Within ML-r²SCAN+rVV10, triclinic C$_2$H$_{18}$CdSe$_2$O$_{12}$S$_2$ (space group P$\bar{1}$) is found to have a CBM effective mass of 3 m_e.
Within ML-r2SCAN meta-GGA, the (0001) surface of TiCu3 (space group R-3m) is found to have a work function φ of 4.4 eV.
monoclinic ZnGe(PO$_4$)$_2$ (space group C2/m) was studied in ML-HSE06 hybrid DFT, where its predicted VBM–CBM gap equals 5.5 eV.
Li on Zn's site in Zn4P6ON12 (space group I-43m) was studied in ML-DD-RSH-CAM (remark: further charges may be stable), where its (0/-) defect level above the top of the valence band equals 1.3 eV.
monoclinic ZrPbO$_4$ (space group P2/c) was studied in ML-HSE06 hybrid DFT, where its optical permittivity ε$_{opt}$ equals 4.9.
Within ML-r²SCAN+U, monoclinic TlSrPO$_3$F$_3$ (space group P2$_1$) is found to have a CBM effective mass of 3 m_e.
Within ML-r2SCAN meta-GGA, SiAsSe glass (atomic ratio Si:As:Se = 17:22:61) (remark: a learned potential made the glass) is found to have an ε$_s$ of 8.
Hf–Al–O–N glass (31.3 at.% Hf, 4.7 at.% Al, 53.2 at.% O and 10.9 at.% N) was studied in ML-r²SCAN with HSE06's shift (remark: a learned potential made the glass; this method failed a lab check), where its predicted optical band gap (Tauc) equals 4.1 eV.